Estimates, from a fitted model

For each compound: ML-estimated Debye θ [K]; ML-estimated highest zone-centre phonon frequency [cm-1]; ML-estimated thermal conductivity κ [W/(m K)]; ML-estimated bulk modulus K [GPa]; ML-estimated formation energy [eV/atom]
V$_2$Os = 448 329 48.1 271 -0.34
AgP$_2$Pd$_2$ = 241 410 23.6 118 -0.37
MnSi$_2$Os$_2$C = 351 651 11.2 217 -0.26
Ba$_2$AlCd$_4$P$_5$ = 269 358 1.44 53 -0.70
Sr$_3$CuPdO$_6$ = 382 602 1.65 116 -2.1
InSn$_2$Pt$_2$ = 200 187 29.8 119 -0.55
CsGa$_2$Ag$_9$Ge$_2$S$_{12}$ = 207 437 0.258 47.8 -0.48
PrNdTeSO = 236 443 1.63 69 -2.7
Ba$_3$HfTi$_3$S$_2$O$_{17}$ = 364 1136 1.58 76 -2.9
LaTe$_{12}$Ru$_4$ = 243 227 1.97 82 -0.50
Al$_2$Ir = 413 397 51 178 -0.8
ZnBr (F$\bar{4}$3m, no. 216) = 155 242 2.82 19.9 -0.9
TaVCr3Br3O8 = 316 861 2.80 49.1 -2.2
TaSbPt (F-43m) = 236 196 5.1 172 -0.47
Er$_3$P$_6$Pd$_{20}$ = 247 359 15.2 155 -0.77
LaPPt = 261 285 6.0 121 -1.5
Ir$_{0.27}$Cr$_{0.63}$Sb$_{0.84}$Se = 256 277 3.56 85 -0.50
Ce$_{0.9}$Nd$_{0.1}$O$_{1.875}$ = 446 520 7.8 193 -3.8
LaCo$_2$Tl$_{0.376}$Sn$_{0.024}$ = 197 260 2.62 77 -0.20
YbZn$_4$In (F$\bar{4}$3m, no. 216) = 255 215 29.3 71 -0.31
HfN$_3$NbTi = 590 610 22.2 288 -1.7
Ca$_3$GaP$_3$ = 381 359 2.47 56 -1.1
Na$_3$TaMnCO$_7$ = 393 1306 1.41 78 -2.3
SrPtSb2 = 219 174 11.0 73 -0.8